These calculated values have been blurred a little, so none is exact.

With approximate HSE06 hybrid DFT, the energy for As-site substitution in the GaAs interior with respect to the main interfacial site for C incorporated on the As sublattice at the AlAs-on-GaAs(001) interface (1.56 x 10^14 cm^-2) is about 0.5 eV.
For reference, the approximate r2SCAN meta-GGA energy on the In site in the first atomic layer of In₀.₅Ga₀.₅P relative to the main interface site for iron substituted for gallium or indium at the interface between In₀.₅Ga₀.₅P and the GaAs(001) substrate (1.56 x 10^14 cm^-2) is about 0.09 eV.
As for Se in place of Ge or Si at the interface of Si0.75Ge0.25 on Si(001) (1.69×10¹⁴ per cm²) (remark: the alloy is an ordered stand-in), the energy at the substitutional site in the third Si atomic layer relative to the main interface site with approximate r2SCAN meta-GGA comes out at about 0.03 eV.
For manganese substituted for aluminum or gallium at the interface between Al₀.₂₅Ga₀.₇₅N and the GaN(0001) substrate (2.85 x 10^14 cm^-2), we find the approximate r2SCAN meta-GGA energy on the Ga site in the third GaN atomic layer relative to the main interface site to be 0.0 eV.
